Estimates, from a fitted model

# ML-estimated stiffness coefficient C13 [GPa]; ML-estimated enthalpy of formation from the elements [eV atom⁻¹]; ML-estimated α_L [10⁻⁶/K]
FeBr$_2$F$_{12}$ | 8.5, -1.3, 30
YbTl$_2$ | 32.5, -0.38, 23
Be$_4$Eu$_2$S$_{12}$Si$_3$ | 30.3, -1.3, 10
F2 | 2.73, -0.22, 44
trigonal ReFeBr$_6$ (No. 163) | 8.5, -0.57, 26
B$_{0.81}$Sc$_{0.19}$N | 115, -1.4, 4.3
Sr(HO)$_2$ | 10.4, -2.0, 14
potassium lithium molybdate | 20.8, -2.3, 30
rhombohedral Ca$_{0.01}$Li$_{0.001}$Mg$_{0.009}$Mn$_{0.98}$CO$_3$ (No. 167) | 75, -1.9, 13
Sr$_{0.0003}$Mg$_{0.0097}$Mn$_{0.98}$Pb$_{0.01}$CO$_3$ | 76, -1.8, 13
LaB2 | 62, -0.55, 7.1
Sn$_{0.4}$Ti$_{0.6}$O$_2$ | 151, -2.7, 5.9
tetragonal Rb$_3$Co$_{0.9}$Ni$_{0.1}$I$_5$ (No. 140) | 7.0, -1.2, 34
Ti$_{0.5}$Ru$_{0.5}$O$_2$ | 179, -2.2, 6.0
tetragonal NiClF (No. 129) | 23.1, -1.6, 17
As5Os12 | 186, 0.07, 7.2
Li$_2$HgO$_2$ | 37.0, -1.5, 20
Bi$_{1.8}$As$_{0.2}$Te$_3$ | 26.2, -0.15, 15
Ru$_{0.85}$Ag$_{0.15}$ | 149, 0.14, 7.6
Na3VH12O10 | 21.8, -1.4, 25
Mn3.16Sn0.84 | 33.1, -0.05, 19
Zr$_{0.48}$Sc$_{0.52}$O$_{1.9009}$ | 99, -3.8, 9
CsKHo2Ti2O8 | 52, -3.3, 11
LaSn2 | 45.8, -0.72, 15